Provenance: each value below was estimated by a machine-learned model emulating the named method, and none was calculated or measured. Some random noise has been added.

With exchange and correlation described by estimated DFT (r2SCAN), the segregation energy (best interface site versus semiconductor bulk, negative values favour pile-up) for one Fe atom in an interstitial position at the boundary between Ge(110) and a film of Tl (remark: an idealized interface) is -1.1 eV.
With exchange and correlation described by estimated DFT (r2SCAN), the segregation energy (best interface site versus semiconductor bulk, negative values favour pile-up) for the a-Ca0.8Ge0.2O1.2/SiGe(001) interface with Cr at an interstitial site (remark: an idealized interface; a learned potential made the glass) is about -1.6 eV.
For the dopant segregation energy for the Au/Si(110) heterointerface hosting Zn at a site normally held by Si (remark: an idealized interface), the estimated DFT (r2SCAN) value is about -1.9 eV.
The estimated DFT (r2SCAN) value of the solute segregation energy (energy with the dopant at its preferred interface site less that with it in the semiconductor) for substitutional As on the Ge site at the interface of Ge(001) with an overlayer of GdSi2 (remark: an idealized interface) is -2.0 eV.
The estimated DFT (r2SCAN) number for the dopant segregation energy (best interface site relative to the semiconductor interior, negative if the interface is preferred) of PdCu3 on Si(110) with Ga at a site normally held by Si at the interface (remark: an idealized interface) is -1.2 eV.
The estimated DFT (r2SCAN) number for the segregation energy (dopant energy at the best interface site minus that inside the semiconductor) of an extra Mo atom between lattice sites in the interfacial region of ErAs (rock salt)/Ge(110) (remark: an idealized interface) is -2.7 eV.
When S occupying one Si site at the interface that Si(111) forms with TiNi2Ga (remark: an idealized interface) is treated with estimated DFT (r2SCAN), the dopant segregation energy is -0.98 eV.
The interface segregation energy for the HfGe (FeB type)/Ge(110) heterointerface hosting As occupying one Ge site (remark: an idealized interface), according to estimated DFT (r2SCAN), is about -1.16 eV.
Here the segregation energy (negative when the best interface site is more stable than a site inside the semiconductor) for interstitial O in the interfacial region of PdGa5/Si(001) (remark: an idealized interface) is given by estimated DFT (r2SCAN) as -0.8 eV.
We consider As substituting for Ge at the plane of contact between a-AlLaO3 and Ge(001) (remark: an idealized interface; a learned potential made the glass), for which the estimated DFT (r2SCAN) segregation energy (final minus initial energy as the dopant leaves the semiconductor interior for the best interface site) is -0.9 eV.
We consider B at an interstitial site at the Pd3Sn/SiGe(001) interface (remark: an idealized interface), for which the estimated DFT (r2SCAN) minimum segregation energy (interface minus semiconductor interior, at the most favourable site) is -2.49 eV.
